# Learned estimates of DFT results for real and hypothetical materials (not simulated directly)

Crystal & Space group & Theory & Lowest plasmon frequency [eV] \\
\hline
orthorhombic LaMnSc$_3$ & Cmcm & ML-r2SCAN & 11.9 \\